Estimates for ideal, clean interfaces

P-31m Ta2N (10-10) with an Im-3m Fe (110) overlayer | estimated r2SCAN+rVV10 | W_sep 3.99 J m⁻²
R3c BiAlO3 (11-20) with a P4/mmm CoPt (100) overlayer | estimated r2SCAN+rVV10 (remark: this method failed a lab check: work of separation) | W_sep 2.36 J m⁻²
P6_3/mmc BaAgP (11-20) with a P6_3/mmc BN (0001) overlayer | estimated r2SCAN+rVV10 | W_sep 0.4 J m⁻²
Re (0001)–KCl (001) interface | estimated r2SCAN+rVV10 (remark: this method failed a lab check: a work of adhesion's change between two substrates) | W_sep 0.36 J m⁻²
Cmcm TaB (010) with a P6_3/mmc Mg (10-11) overlayer | estimated r2SCAN+rVV10 | W_sep 3.27 J m⁻²
P-4m2 HgCdTe2 (112) [zincblende (110)] with a Pm-3m HoMg (110) overlayer | estimated r2SCAN+rVV10 (remark: this method failed a lab check: work of separation) | W_sep 1.92 J m⁻²
Cmcm FeAl6 (001) with a Pm-3m YZn (100) overlayer | estimated r2SCAN+rVV10 | W_sep 2.84 J m⁻²
Ta(110) on Pb-ended PbTiO3(100) (tetragonal perovskite structure) | estimated r2SCAN+rVV10 (remark: this method failed a lab check: a work of adhesion's change between two substrates) | W_sep 1.58 J m⁻²
F-43m ErAuSn (110) with a Fm-3m Co2FeAl (110) overlayer | estimated r2SCAN+rVV10 (remark: this method failed a lab check: work of separation) | W_sep 2.92 J m⁻²
Pna21 BiInO3(110) on P-3m1 Ag2BaS2(10-11) | estimated r2SCAN+rVV10 | W_sep 0.73 J m⁻²
Cmce Ba2PdF6 (100) with an I4/m Ga2Te5 (121) overlayer | estimated r2SCAN+rVV10 | W_sep 0.38 J m⁻²
C2/c SrAl4O7(001) on Pm-3m RbCaF3(110) | estimated r2SCAN+rVV10 | W_sep 1.97 J m⁻²